ML-r2SCAN+rVV10 with HSE06 band edges gives P2/c ZnWO₄(110) deposited on Fm-3m Xe(111) a hole barrier from ZnWO₄ into Xe of -0.93 eV.
ML-r2SCAN+rVV10 with HSE06 band edges gives I-4 Cu₂ZnGeTe₄(100) deposited on F-43m GaN(111)B, coincidence cell 3 a hole barrier from Cu₂ZnGeTe₄ into GaN of 1.94 eV.
ML-r2SCAN+rVV10 with HSE06 band edges gives P4/nmm BiOI(001) deposited on Pmn2₁ Cu₂CdGeS₄(010) a hole barrier from BiOI into Cu₂CdGeS₄ of -1.09 eV.
ML-r2SCAN+rVV10 with HSE06 band edges gives Pa-3 MgSe₂(100) deposited on Pbcm CaNb₂O₄(100), coincidence cell 2 a hole barrier from MgSe₂ into CaNb₂O₄ of -1.30 eV.
ML-r2SCAN+rVV10 with HSE06 band edges predicts that P4/nmm LaCuOS(102) deposited on R3m Sb₂TeSe₂(0001) has a hole barrier from LaCuOS into Sb₂TeSe₂ of 0.27 eV.
ML-r2SCAN+rVV10 with HSE06 band edges predicts that Fm-3m NaCl(110) deposited on P-3m1 SrMg₂Sb₂(10-11) has a hole barrier from NaCl into SrMg₂Sb₂ of -4.62 eV.
ML-r2SCAN+rVV10 with HSE06 band edges gives R-3m BaTiF6(11-20) on P-421m BaTe3(101) a hole barrier from BaTiF₆ into BaTe₃ of -5.61 eV.
ML-r2SCAN+rVV10 with HSE06 band edges predicts that Fd-3m MgAl₂O₄(111) deposited on P-6m2 InSe(0001), coincidence cell 2 has a hole barrier from MgAl₂O₄ into InSe of -0.39 eV.
ML-r2SCAN+rVV10 with HSE06 band edges predicts that P-3m1 AgScSe₂(0001) deposited on C2/c BiVO₄(11-1) has a hole barrier from AgScSe₂ into BiVO₄ of 2.23 eV.
ML-r2SCAN+rVV10 with HSE06 band edges gives P4₂/mnm TiO₂(110) deposited on R-3m SnSb₂Te₄(0001) a hole barrier from TiO₂ into SnSb₂Te₄ of -2.96 eV.
ML-r2SCAN+rVV10 with HSE06 band edges predicts that I4/mmm CsAuCl3(001) on Pnma YScO3(110) has a hole barrier from CsAuCl₃ into YScO₃ of 0.48 eV.
ML-r2SCAN+rVV10 with HSE06 band edges gives F-43m BP(110) deposited on F-43m GaAs(110) a hole barrier from BP into GaAs of -0.04 eV.
ML-r2SCAN+rVV10 with HSE06 band edges predicts that Pm-3m KHgF₃(100) deposited on Fd-3m MgAl₂O₄(110) has a hole barrier from KHgF₃ into MgAl₂O₄ of -0.04 eV.
ML-r2SCAN+rVV10 with HSE06 band edges gives Pa-3 PtP₂(110) deposited on P-3m1 Ag₂BaS₂(10-11), coincidence cell 2 a hole barrier from PtP₂ into Ag₂BaS₂ of 0.43 eV.
ML-r2SCAN+rVV10 with HSE06 band edges gives Pna2₁ BeSiN₂(010) deposited on R-3c InBO₃(10-11) a hole barrier from BeSiN₂ into InBO₃ of 1.27 eV.
ML-r2SCAN+rVV10 with HSE06 band edges gives R-3m RbDyO₂(10-14) deposited on P4₁2₁2 SiO₂(100) (remark: 4f levels left out) a hole barrier from RbDyO₂ into SiO₂ of 2.31 eV.